# Estimates from a network trained on simulations for real and hypothetical materials

Compound	Theory	Work of adhesion W<sub>adh</sub> for rigid separation [J/m2]
1L-MoSSe (Se side down)/TaN(110)	ML-r²SCAN+rVV10	1.4
1L-ZrS<sub>2</sub>/PdTe<sub>2</sub>	ML-r²SCAN+rVV10	0.3